Machine-learning estimates, not calculations

According to ML-r2SCAN, interstitial Bi (Bi_i) diffusion in Y3Al5O12 [Ia-3d] (garnet, singly negative) has a migration barrier of 0.86 eV.

According to estimated r2SCAN, interstitial I (I_i) diffusion in Si2N2O [Cmc21] (orthorhombic, singly negative) has a migration barrier of 0.75 eV.

At the ML-estimated r2SCAN level, Sb migration by the vacancy mechanism in BAs [F-43m] (zinc-blende, on B's site, paired with a vacancy of B, charge +1) shows a migration barrier of 4.39 eV.

At the ML-r2SCAN level, interstitial Pt (Pt_i) diffusion in ZnO [P63mc] (wurtzite, doubly positive) shows a migration barrier of 1.14 eV.

According to ML-estimated HSE06, interstitial Zn (Zn_i) diffusion in SiC [P63mc] (4H, singly positive) has a migration barrier of 1.11 eV.

According to estimated r2SCAN, diffusion of the Nb_Pt-v_Pt complex in Pt [Fm-3m] (fcc) has a migration barrier of 1.39 eV.

According to estimated r2SCAN, interstitial Mo (Mo_i) diffusion in InP [F-43m] (zinc-blende, singly positive) has a migration barrier of 0.98 eV.

According to ML-r2SCAN, Mo migration by the interstitial mechanism in In2O3 [Ia-3] (bixbyite, charge +6) has a migration barrier of 1.71 eV.